Estimated by a model fitted to DFT

ML-r2SCAN+rVV10 predicts that hexagonal MnSb(10-10) on top of tetragonal Cu2ZnSiTe4(001) (remark: this method failed a lab check: work of separation) has a work of separation of 0.66 J/m2.